Machine-learning estimates, not calculations

Within ML-predicted r2SCAN+rVV10, Pm-3m YAg(100) on Im-3m Fe(110) is found to have an ideal work of separation of 3.56 J/m².

Within ML-predicted r2SCAN+rVV10, Ta(110) on WO3(−101) (monoclinic tungsten trioxide structure) (remark: this method failed a lab check: a work of adhesion's change between two substrates) is found to have an ideal work of separation of 1.9 J/m².

cobalt aluminide (110) on a fluorite-type cobalt disilicide (111) substrate was studied in ML-predicted r2SCAN+rVV10 (remark: this method has passed no lab check, and failed one on pairs that react), where its ideal work of separation equals 3.65 J/m².

ErMg(111) on LiRhO$_2$(0001) was studied in ML-predicted r2SCAN+rVV10 (remark: this method failed a lab check: work of separation), where its ideal work of separation equals 2.81 J/m².